compound  space group  theory  result
Ta$_{4}$IrC$_{4}$(001)  I4/m  ML-r2SCAN meta-GGA  r2SCAN-calculated carbon adsorption energy ΔE_C 1.25 eV
PrMgSn(210)  Pnma  an ML model of the study of adsorption in HSE06+D4 (starting from r2SCAN's structures)  E$_{ads}$ of CO (HSE06+D4) -1.24 eV